# Properties predicted by machine learning for known or invented materials

Calculations on crystalline AlCr on top of HfO2 with ML-r2SCAN (remark: a learned potential made the glass) yield an unrelaxed work of separation of 2.5 J/m2.

With ML-r2SCAN, we obtain for crystalline IrNi on top of HfSiO4, with 2 interfacial O atoms per nm² (remark: a learned potential made the glass) an unrelaxed work of separation of 1.0 J/m2.

Calculations on Au3Mo on top of SiO2 with ML-r2SCAN (remark: a learned potential made the glass) yield an unrelaxed work of separation of 0.1 J/m2.

With ML-r2SCAN, we obtain for crystalline LaZrN2 on top of ZrO2 (remark: a learned potential made the glass) an unrelaxed work of separation of 2.6 J/m2.

With ML-r2SCAN, we obtain for SrV on top of ZrO2 (remark: a learned potential made the glass) an unrelaxed work of separation of 3.1 J/m2.

With ML-r2SCAN, we obtain for Al3Pd on top of Al2O3, with 7 interfacial O atoms per nm² (remark: a learned potential made the glass) an unrelaxed work of separation of 3.0 J/m2.

Calculations on Bi3Mn on top of HfO2, with 7 interfacial O atoms per nm² with ML-r2SCAN (remark: a learned potential made the glass) yield an unrelaxed work of separation of 2.4 J/m2.

Calculations on Ta3Bi on top of SiO2 with ML-r2SCAN (remark: a learned potential made the glass) yield an unrelaxed work of separation of 0.3 J/m2.

Calculations on Ti3Ir on top of Al2O3 with ML-r2SCAN (remark: a learned potential made the glass) yield an unrelaxed work of separation of 3.5 J/m2.

With ML-r2SCAN, we obtain for NiSi on amorphous HfO2 with 2 O/nm² between them (remark: a learned potential made the glass) an unrelaxed work of separation of 2.7 J/m2.

With ML-r2SCAN, we obtain for crystalline Au3Ni on top of HfO2 (remark: a learned potential made the glass) an unrelaxed work of separation of 0.8 J/m2.

With ML-r2SCAN, we obtain for crystalline TcW on top of HfO2, with 4.5 interfacial O atoms per nm² (remark: a learned potential made the glass) an unrelaxed work of separation of 3.0 J/m2.